formula  symmetry  functional  static k value
scandium cobalt oxide ScCoO3  #221  ML-r2SCAN+U  55.5
Ni2N2O7  #12  ML-r2SCAN+U and HSE06  6.7
aluminum tantalate (AlTaO4)  #109  ML-r2SCAN+U, with HSE06's ε∞  29.0
ScSbSe3  #11  ML-r2SCAN and r2SCAN+rVV10  20.0
lanthanum bismuth oxide LaBi3O6  #139  ML-r2SCAN+U and HSE06  48.0
Ag2CdGeTe3Se  #8  ML-r2SCAN and r2SCAN+rVV10  13.8
cadmium gallium arsenide CdGaAs4  #7  ML-DFT-HSE06  12.7
neodymium manganese aluminum sulfide Nd3MnAlS7  #173  ML-r2SCAN and HSE06  16.2
Na2GdIO6  #14  ML-DFT-r2SCAN  13.8
CaGe2ZnO6  #146  ML-DFT-r2SCAN  13.2
cadmium zirconium selenide Cd2ZrSe4  #121  ML-DFT-r2SCAN  9.6
Sr3LaInS6  R-3c  ML-r2SCAN and r2SCAN+rVV10  15.2
calcium aluminum tantalum oxide Ca2AlTaO6  #87  ML-r2SCAN and HSE06  23.6
ZnMoO4  P2/c  ML-DFT-HSE06  19.3
LiCaCd(BF4)F4  #119  ML-r2SCANh  6.49
LiY(CO3)F2  #62  ML-DFT-r2SCAN  8.2
Ba4CrIrV2O12  #2  ML-r2SCAN+U, with HSE06's ε∞  32.0
orthorhombic lithium thioindate  -  ML-r2SCAN and r2SCAN+rVV10  7.5
Ge2O3F2  #2  ML-DFT-r2SCAN  10.8
tantalum pentoxide (Ta2O5)  #12  ML-r2SCAN and r2SCAN+rVV10  26.5
CrPdTaO6  P42nm  ML-r2SCAN+U and HSE06  18.8
calcium magnesium chromium fluoride CaMgCrF7  #14  ML-r2SCAN+U and HSE06  6.00
GeSi7O16  #152  ML-DFT-r2SCAN  4.64
neodymium gadolinium oxide NdGd15O24  #11  ML-DFT-r2SCAN  15.9